## In$_2$BAs$_3$O$_{12}$ (P6$_3$/m)
ML-r2SCAN+U results
hole mass: 9.7 m_e

## Cs$_2$AgAl$_3$F$_{12}$ (R$\bar{3}$m)
ML-r²SCAN results
energy of formation: -3.46 eV per atom

## Hf3Pd12Au (P4/mmm)
ML-r²SCAN results
mean linear thermal expansion at 300 K: 10.6 ppm/K

## amorphous Si82B18 oxynitride with 29% N
ML-r2SCAN with HSE06's shift results
remark: a learned potential made the glass; this method failed a lab check
estimated Tauc gap: 5.50 eV

## K2LiAlP2 (Cmce)
ML-r²SCAN results
static permittivity: 10.1

## Ca28Sc2In7SnAu7 (Cmmm), (010) surface
ML-r²SCAN results
work function: 2.89 eV

## Sm$_3$O$_3$(PO$_4$) (P2$_1$/c), P self-interstitial (P$_{\mathrm{i}}$), under the most favorable growth conditions for the defect
ML-r2SCAN with HSE06 band edges results
remark: further charges may be stable
formation energy with Fermi level in mid gap: 3.78 eV

## Lu$_2$O$_3$ (100)/K$_2$HgO$_2$ (001) interface
ML-r2SCAN+rVV10 with HSE06 band edges results
valence offset (film less substrate): -0.11 eV

## glassy Ge$_{33}$Si$_{20}$S$_{47}$
ML-r2SCAN+D3 results
remark: a learned potential made the glass
estimated gap without tail states: 1.74 eV

## BiMg$_2$GaO$_6$ (R3)
ML-HSE06 results
energy of formation: -1.85 eV per atom

## Y$_5$MnTe$_4$ (I4/m)
ML-r2SCAN+rVV10 results
energy of formation: -1.24 eV per atom

## a-B$_{0.8}$Zn$_{0.2}$O$_{1.4}$–monolayer MoS$_2$ interface
ML-r2SCAN with hybrid band edges results
remark: a learned potential made the glass; this method failed a lab check
electron barrier: 2.65 eV

## Dy3Zr3Mn3PtRh5 (Pm)
ML-r²SCAN results
remark: 4f levels left out
estimated band gap: 0.00 eV

## Li$_2$TaVO$_6$ (0001) surface (R3)
an ML model of the study of adsorption in HSE06 (starting from r2SCAN's structures) results
adsorption energy of CO by HSE06: -0.20 eV

## wolframite-structured ZnWO$_4$ (010) covered by Pd (001)
ML-r2SCAN+rVV10 with HSE06 band edges results
electron barrier: 1.04 eV

## crystalline TaTc/a-ZrO$_2$ interface
ML-r²SCAN results
remark: a learned potential made the glass
unrelaxed work of separation: 3.31 J/m²

## YMgInSbPd2 (P63/mmc)
ML-r²SCAN results
plasma frequency: 4.48 eV

## C2/m CuAl(10-1) on Pn-3m SiC2N4(100)
ML-r2SCAN+rVV10 with HSE06 band edges results
remark: this method failed a lab check
electron barrier: 2.90 eV

## amorphous Pb91Hf9 oxide
ML-r²SCAN results
remark: a learned potential made the glass
static dielectric constant: 19.8

## PdS$_2$ (001) contacted by CaAg (001)
ML-r2SCAN+rVV10 with HSE06 band edges results
remark: this method failed a lab check
electron barrier: 0.30 eV

## Ti3SnO8 (Immm)
ML-r2SCAN+rVV10 results
hole mass: 1.71 m_e

## amorphous As46Sr30Y24 oxynitride with 15% N
ML-HSE06 results
remark: a learned potential made the glass
estimated gap with tail states: 3.98 eV

## MnCr2C2 (Cmcm)
ML-r²SCAN results
estimated band gap: 0.00 eV

## GdYO$_3$ (Pnma)
ML-r²SCAN results
bulk modulus: 146 GPa

## Y$_3$SnS$_2$ (0001) surface (P$\bar{3}$m1)
ML-r2SCAN+rVV10 results
work function: 4.01 eV

## La$_2$MgIn$_8$ (P4/mmm)
ML-r²SCAN results
bulk modulus: 49.7 GPa

## Cs$_3$LiSc$_3$Cu$_3$F$_{19}$ (Imma)
ML-r²SCAN results
remark: without LO-TO splitting
top optical phonon: 606 cm⁻¹

## aluminum phosphate (AlPO$_4$) (F222), (001) facet
ML-r2SCAN+U results
ionization potential: 8.28 eV

## glassy Al$_{0.5}$Si$_{0.41}$Ca$_{0.09}$O$_{0.664}$N$_{0.664}$
ML-r2SCAN with HSE06's shift results
remark: a learned potential made the glass; this method failed a lab check
estimated Tauc gap: 4.86 eV

## Ta$_2$Se–monolayer MoSSe (S side down) interface
ML-r2SCAN+rVV10 results
unrelaxed work of separation: 0.37 J/m²

## Pt alloyed with C (T = 650 K)
ML-r²SCAN results
free energy of segregation to grain boundaries: -0.34 eV

## glassy 29.3La$_2$O$_3$–49HfO$_2$–15SiO$_2$–6.8Ta$_2$O$_5$ (mol%)
ML-r²SCAN results
remark: a learned potential made the glass
static dielectric constant: 19.8